Task: estimate the ML-r2SCAN+rVV10 result for monoclinic copper rhodium selenide (CuRhSe4) (P2/m).
Answer: elastic constant (C66) 34.5 GPa

Q: What does ML-r2SCAN give for monoclinic strontium nickel iridium oxide (Sr2NiIrO6) (P21/c)?
A: The elastic constant (C66) is 59.3 GPa.

Task: estimate the ML-r2SCAN result for monoclinic Sr2RuSbSe6 (P21/c).
Answer: elastic constant (C66) 27.1 GPa

Q: What does ML-r2SCAN give for tetragonal intermetallic BaTiTc (P4/nmm)?
A: The elastic constant (C66) is 25.7 GPa.

Task: estimate the ML-r2SCAN result for Sr2Pd4NiAl3 (P21).
Answer: elastic constant (C66) 28.8 GPa

Task: estimate the ML-r2SCAN+U result for orthorhombic Sc2MoSbO8 (Cmmm).
Answer: elastic constant (C66) 40.9 GPa

Task: estimate the ML-r2SCAN result for tetragonal niobium manganese antimonide (Nb5Mn4Sb) (P4/mmm).
Answer: elastic constant (C66) 59.0 GPa

Task: estimate the ML-r2SCAN result for HfLa3Bi (C2/m).
Answer: elastic constant (C66) 25.6 GPa

Q: What does ML-r2SCAN+rVV10 give for tetragonal intermetallic CaBi (P4/mmm)?
A: The elastic constant (C66) is 21.9 GPa.

Q: What does ML-r2SCAN+rVV10 give for orthorhombic cesium gallium silver selenide (CsGa2Ag3Se5) (Cmcm)?
A: The elastic constant (C66) is 13.5 GPa.

Q: What does ML-r2SCAN give for monoclinic Cu2ZnSiTe2S2 (C2)?
A: The elastic constant (C66) is 41.5 GPa.

Q: What does ML-r2SCAN give for orthorhombic Hf3PtPd2GaAl2 (Amm2)?
A: The elastic constant (C66) is 101.8 GPa.